Approximate values from a learned model for real and hypothetical materials (not simulated directly)

crystal & symmetry & system & functional & remark & ΔH$_f$ (E$_F$ = E$_{VBM}$ + E$_g$/2) [eV] \\
\hline
K$_3$LaBi$_2$O$_6$ & P$\bar{1}$ & Zr on the Bi site (ZrBi), in the growth environment that most promotes this defect & ML-r2SCAN with HSE06 band edges & further charges may be stable & 1.3 \\